Surrogate-model predictions

According to surrogate r2SCAN+rVV10, C40 TaGe₂(0001) deposited on fcc Au(100) has a work of separation of 2.55 J/m^2.
According to surrogate r2SCAN+rVV10, tetragonal Nb₅Ge₃(110) deposited on γ-AgI(110) (remark: this method failed a lab check: work of separation) has a work of separation of 1.69 J/m^2.
According to surrogate r2SCAN+rVV10, cubic ZnGa₂O₄(100) deposited on orthorhombic SrSnO₃(010) has a work of separation of 2.13 J/m^2.
At the surrogate r2SCAN+rVV10 level, Fm-3m Pt(100) on P21/c Co2Al9(001) shows a work of separation of 5.54 J/m^2.
At the surrogate r2SCAN+rVV10 level, L21 Co₂MnAl(100) deposited on cubic HfN(100) shows a work of separation of 3.03 J/m^2.
At the surrogate r2SCAN+rVV10 level, InSe(0001) (P6̄m2) deposited on trigonal CaZn₂P₂(0001) shows a work of separation of 0.44 J/m^2.
According to surrogate r2SCAN+rVV10, hexagonal Pt₂B(0001) deposited on hexagonal perovskite Ba₅Nb₄O₁₅(0001) (remark: this method failed a lab check: work of separation) has a work of separation of 0.75 J/m^2.
At the surrogate r2SCAN+rVV10 level, monoclinic BiS₂(101̄) deposited on rock-salt MgO(100) shows a work of separation of 0.48 J/m^2.
At the surrogate r2SCAN+rVV10 level, cubic HfN(100) deposited on cubic SrTe(100) (remark: this method failed a lab check: work of separation) shows a work of separation of 0.69 J/m^2.
At the surrogate r2SCAN+rVV10 level, tetragonal GeO₂(100) deposited on cubic CaTe(100) shows a work of separation of 0.79 J/m^2.
According to surrogate r2SCAN+rVV10, tetragonal Nb₅Ge₃(110) deposited on hexagonal Mg(101̄1) has a work of separation of 2.24 J/m^2.
At the surrogate r2SCAN+rVV10 level, Mo(110) on WO3(001) (monoclinic tungsten trioxide structure) (remark: this method failed a lab check: a work of adhesion's change between two substrates) shows a work of separation of 1.96 J/m^2.